Rough figures, taken from calculations and perturbed at random

Q: What does approximate HSE06 give for substitutional O on the C site paired with a vacant Si site in 3C-CSi in F-43m (remark: v_Si can rearrange into a lower defect)?
A: The binding energy (positive if they attract) (between neutral defects) is 5.17 eV.

Q: What does approximate HSE06 give for substitutional W on the Hf site paired with the O self-interstitial in m-HfO₂?
A: The binding energy (positive if they attract) (Fermi level at mid-gap) is 1.04 eV.